Machine-learning estimates, not calculations

4H-SiC [P63mc], In on C's site next to Zr on Si's site by ML-estimated HSE06 => binding energy (positive if they attract) (In_C(-1) + Zr_Si(0) → In_C–Zr_Si(-1)) 0.31 eV